formula & symmetry & system & theory & remark & result \\
\hline
C$_2$W$_3$ & #62 & (100) facet & ML-r2SCAN meta-GGA & - & work function 4.8 eV \\
NdPdTl & P-62m & (11-21) surface & ML-r2SCAN meta-GGA & - & adsorption energy of H by r2SCAN -0.6 eV \\
fcc Zn & - & Mn at infinite dilution & ML-r2SCAN meta-GGA & - & heat of solution from its element 0.0 eV \\
melt-quenched amorphous SiBPbON (31.2 at.% Si, 5.8 at.% B, 1.5 at.% Pb, 39.4 at.% O and 22.1 at.% N) & - & - & ML-r²SCAN with HSE06's shift & a learned potential made the glass; this method failed a lab check & estimated Tauc gap 4.9 eV \\
Ca3In12Ga & P4/mmm & (113) surface & ML-r2SCAN meta-GGA & - & surface energy 0.5 J/m2 \\
V10CN10 & Immm & - & ML-GGA-PBEsol & - & phonon-limited resistivity at 300 K 39 μΩ cm \\
η-Fe$_2$OTi$_4$ & - & (100) facet & an ML model of the study of adsorption in HSE06 (starting from r²SCAN's structures) & - & adsorption energy of O by HSE06 -3.1 eV \\
Ac2HgO4 & C2/m & (110) surface & ML-r2SCAN meta-GGA & - & ionization energy 5.0 eV \\
AsPVW & #31 & - & ML-r²SCAN+rVV10 & - & bulk modulus 179 GPa \\
Ba$_3$ClGaS$_4$ & #62 & - & ML-HSE06 hybrid DFT & - & estimated band gap 4.1 eV \\
β-AlIn$_{0.25}$Ga$_{0.75}$O$_3$/β-(Al$_{0.75}$In$_{0.25}$)$_2$O$_3$ interface, (010) orientation, at the in-plane lattice constant of β-AlGaO$_3$ & - & - & an ML model of a dielectric-dependent hybrid + SOC & this method failed a lab check & electron barrier from the first layer into the second 0.2 eV \\
B$_8$O$_{20}$Sr$_3$Zn$_5$ & #148 & - & ML-GW (G0W0@r²SCAN) & - & estimated band gap 6.7 eV \\
KNbO3/BaGeO3 on LaScO3(001) & - & - & an ML model of a dielectric-dependent hybrid + SOC & this method failed a lab check & hole barrier from the first layer into the second 0.0 eV \\
Li$_3$O$_8$Se$_2$Tl & #81 & - & ML-r2SCAN meta-GGA & - & mean electron mass 1.2 m_e \\
MgNbPt$_4$Ti$_2$ & #166 & - & ML-r2SCAN meta-GGA & - & estimated band gap 0.0 eV \\
MgGeSb2 & I-42d & Tc on Ge's site & an ML model of the study of a defect (r²SCAN+rVV10, against HSE06's band edges) & further charges may be stable & defect's formation energy in mid-gap, under the growth that favours it 2.4 eV \\
AlBe$_2$NiSe$_4$ & #121 & - & ML-DD-RSH-CAM with spin-orbit coupling & - & estimated band gap 2.2 eV \\
Au(111) on NbN(110) (rock salt structure) & - & - & ML-r²SCAN+rVV10 & this method failed a lab check & work of separation 2.5 J/m² \\
Li3Zn3FeIr3 & P21/c & (111) surface & ML-GGA-PBEsol & - & work function 3.7 eV \\
Sb(0001) on Li$_3$PO$_4$(110) (lithiophosphate structure) & - & - & ML-r²SCAN+rVV10 & this method failed a lab check & work of separation 0.2 J/m² \\
SrB2H6 & R3m & (10-11) surface & ML-r2SCAN meta-GGA & - & ionization energy 6.3 eV \\
MoS$_2$ & #194 & I substitutional on S & ML-HSE06 hybrid DFT & further charges may be stable & transition level above valence band (0/-1) 1.5 eV \\
NbIrGe & Pnma & neutral Nb vacancy, Nb-rich & ML-r2SCAN meta-GGA & - & defect formation energy 2.4 eV \\
Pd3Ta on amorphous HfSiO4 & - & - & ML-r2SCAN meta-GGA & a learned potential made the glass & unrelaxed work of separation 0.8 J/m² \\
IrPt$_2$Pu & #62 & (015) facet & ML-r2SCAN meta-GGA & - & surface energy 1.7 J/m2 \\
MnRuAl2 & R-3m & neutral Mn vacancy, Mn-rich & ML-r2SCAN meta-GGA & - & defect formation energy 0.7 eV \\
BaS$_3$Sn & #62 & - & ML-r²SCAN and r²SCAN+rVV10 & - & electronic permittivity 6.8 \\
Ta(110) on La$_2$O$_3$(0001) (A-type sesquioxide structure) & - & - & ML-r²SCAN+rVV10 with HSE06 band edges & - & electron barrier 1.1 eV \\
amorphous Si98B2 oxynitride with 34% N & - & - & ML-r²SCAN with HSE06's shift & a learned potential made the glass; this method failed a lab check & estimated Tauc gap 5.4 eV \\
Ca$_5$MgTe$_6$ & #12 & - & ML-HSE06 hybrid DFT & - & estimated band gap 2.4 eV \\
GeN$_2$ & #205 & (100) facet, from the bulk band edges & ML-r2SCAN meta-GGA & - & ionization energy 5.6 eV \\
Rb$_3$Sb$_2$Y & #164 & - & ML-r2SCAN meta-GGA & - & shear modulus 9 GPa \\